Approximate values from a learned model.

Compound	Symmetry	System	Functional	E<sub>vac</sub> − E<sub>VBM</sub> [eV]
Al<sub>6</sub>ZnSn<sub>2</sub>HgP<sub>10</sub>	P1, no. 1	(100) face	ML-r²SCAN	5.67
Pb<sub>3</sub>(BO<sub>3</sub>)<sub>2</sub>	Pnnm, no. 58	(001) face	ML-r²SCAN	5.12
boron monoxide (BO)	R-3m, no. 166	(0001) face	ML-r2SCAN+rVV10	6.75
BiCrBPTe6	R3	(4-1-32) surface	ML-r2SCAN+rVV10	5.00
elpasolite cesium sodium yttrium chloride	-	(110) face	ML-r2SCAN+rVV10	7.26
KCu<sub>2</sub>PS<sub>4</sub>	Pmn2<sub>1</sub>, no. 31	(010) face	ML-r2SCAN+rVV10	4.60
selenium tetrafluoride (SeF<sub>4</sub>)	Fdd2, no. 43	(010) face	ML-r2SCAN+rVV10	9.29
Sn<sub>2</sub>CaO<sub>5</sub>	Cmcm, no. 63	(110) face	ML-r²SCAN	6.34
Ba<sub>2</sub>Pa<sub>2</sub>O<sub>7</sub>	P2<sub>1</sub>, no. 4	(10-3) face	ML-r²SCAN	4.87
NaSrScF<sub>6</sub>	P321, no. 150	(03-32) face	ML-r²SCAN	8.55
ZnCrS4	Pbcn	(010) surface	ML-r2SCAN+rVV10	5.64
LiCd<sub>2</sub>GaS<sub>4</sub>	I-42m, no. 121	(102) face	ML-r²SCAN	6.29